Within ML-r²SCAN, EuAg2Ge2 (space group I4/mmm) is found to have a bare plasma frequency ωpl of 4.23 eV.
Within ML-r²SCAN, Ba2Cu3AgGa4 (space group Pm) is found to have a bare plasma frequency ωpl of 3.89 eV.
Within ML-r2SCAN+rVV10, Cs3PbBi2 (space group Ibam) is found to have a bare plasma frequency ωpl of 1.53 eV.
Pr2LuZn12SbAs3Ir4 (space group Cm) was studied in ML-r²SCAN, where its bare plasma frequency ωpl equals 2.81 eV.
Mo2IrPt (space group Pmmm) was studied in ML-r²SCAN, where its bare plasma frequency ωpl equals 6.34 eV.
YAgSn (space group P-62m) was studied in ML-r²SCAN, where its r2SCAN plasma frequency equals 1.51 eV.
Within ML-r²SCAN, BaMg2AgAu4 (space group R-3m) is found to have a bare plasma frequency ωpl of 4.65 eV.
Sr2NiMgB2 (space group Ibam) was studied in ML-r²SCAN, where its bare plasma frequency ωpl equals 3.11 eV.
Within ML-r²SCAN, Zr6Ti5O (space group C2/m) is found to have a bare plasma frequency ωpl of 2.09 eV.
Within ML-r²SCAN, Hf7VN8 (space group Fm-3m) is found to have a bare plasma frequency ωpl of 4.94 eV.
Within ML-r²SCAN, CoZn2 (space group C2/m) is found to have a bare plasma frequency ωpl of 4.31 eV.
Ti2NbZn6 (space group Pmn21) was studied in ML-r²SCAN, where its bare plasma frequency ωpl equals 2.62 eV.